Learned estimates of DFT results (not first-principles results).

Calculations on the (010) surface of C10H8CaO11Zn [P2/c] with ML-DFT (r2SCAN) yield an ionization energy of 6.30 eV.
With ML-DFT (r2SCAN), we obtain for HfY on HfO₂ (remark: a learned potential made the glass) an unrelaxed work of adhesion of 3.65 J m-2.